formula; theory; interface dipole (ID) [eV]
BaZnO2(0001) on top of Ga2AsP(100) [zincblende (110)], lattice match 2; ML-r2SCAN+rVV10; -1.7
Mg2PN3(100) on top of CuBr(100); ML-r2SCAN+rVV10; -1.8
KNdTe2(10-14) on top of InGaAs2(112) [zincblende (110)]; ML-r2SCAN+rVV10; -0.8
F-43m TiCoSb(110) on F-43m LiAlSi(110); ML-r2SCAN+rVV10; 0.2